Estimates for ideal, clean interfaces

Calculations on a film of cubic PbS (110) on tetragonal CuGaS₂ (110) with ML-predicted r2SCAN+rVV10 yield an interfacial work of separation of 0.67 J m⁻².